Surrogate-model predictions

When the tetragonal Ti4O5(100)/cubic Rh(100) interface is calculated with surrogate r²SCAN+rVV10, the work of separation is 4.2 J/m2.

When the orthorhombic Pb3O4(100)/cubic CdSe(110) interface is calculated with surrogate r²SCAN+rVV10, the work of separation is 0.4 J/m2.

We ran surrogate r²SCAN+rVV10 on the InSe(0001) [P63/mmc]/orthorhombic BaCu2S2(101) interface and found that its work of separation is 0.4 J/m2.

When R-3 CaSnO3(0001) on R-3m NaScO2(0001) is calculated with surrogate r²SCAN+rVV10, the work of separation is 1.9 J/m2.

We ran surrogate r²SCAN+rVV10 on the cubic TbHg(100)/orthorhombic ScAlN2(010) [wurtzite (10-10)] interface (remark: this method failed a lab check: work of separation) and found that its work of separation is 2.3 J/m2.

We ran surrogate r²SCAN+rVV10 on the tetragonal Pt3Ge(101)/hexagonal VB2(10-11) interface and found that its work of separation is 3 J/m2.

When Pm-3m TiRu(100) on P21/m Ta2Se3(10-1) is calculated with surrogate r²SCAN+rVV10, the work of separation is 2.3 J/m2.

When the cubic Ta(111)/orthorhombic BaAg2(011) interface is calculated with surrogate r²SCAN+rVV10, the work of separation is 1.9 J/m2.

We ran surrogate r²SCAN+rVV10 on I4/mcm Fe2B(101) on I4/mmm ZrAl3(001) and found that its work of separation is 3.4 J/m2.

We ran surrogate r²SCAN+rVV10 on the trigonal PtSe2(0001)/hexagonal ZrTe(10-10) interface and found that its work of separation is 0.3 J/m2.

We ran surrogate r²SCAN+rVV10 on the tetragonal Hf3Ge2(100)/orthorhombic Ta3N5(001) interface (remark: this method failed a lab check: work of separation) and found that its work of separation is 3.2 J/m2.

We ran surrogate r²SCAN+rVV10 on Pnma SrRuO3(010) on C2/c Y2MoO6(100) (remark: this method failed a lab check: work of separation) and found that its work of separation is 1.3 J/m2.